crystal & space group & method & remark & result \\
\hline
Hf2Zr & No. 194 & ML-r²SCAN & - & resistivity ρ at 300 K 52 micro-ohm cm \\
Ru3Ho2LiO7 & No. 71 & ML-r²SCAN & - & ΔEf -2.2 eV per atom \\
Sr0.6La0.4O1.2 on top of GaN & - & ML-r2SCAN with hybrid band edges & a learned potential made the glass; this method failed a lab check & electron tunneling barrier 1.3 eV \\
Cs4GeNb2TeO12 & No. 12 & ML-r²SCAN & - & modulus of rigidity (G) 52 GPa \\
2L-Sb2Se2O & - & ML-r2SCAN+rVV10 & this method failed a lab check & work of separation W_sep 0.33 J/m² \\
junction between AgSbO3 and KTa0.5Nb0.5O3, strained to BiGa0.75Sc0.25O3 (001) & - & an ML model of a dielectric-dependent hybrid + spin-orbit coupling & this method failed a lab check & valence band offset Ev(AgSbO3) − Ev(KTa0.5Nb0.5O3) 0.8 eV \\
SiPd3P2 & No. 72 & ML-r²SCAN & - & estimated band gap Eg 0.0 eV \\
Cu4O9As2 & No. 65 & ML-r²SCAN & - & ΔEf -1.0 eV per atom \\